Estimated by a model fitted to DFT

Crystal & Symmetry & Case & Functional & Remark & Result \\
\hline
HfZrO4 & Pc & S on O's site next to a vacancy of Zr, an ordered alloy & ML-estimated HSE06 & shallow levels aren't counted & E_C − ε(0/-2) 2.9 eV \\
β-Ga2O3 & C2/m & complex of As substituting for O and interstitial Ga & surrogate HSE06 & - & binding energy (positive if they attract) (between neutral defects) 2.7 eV \\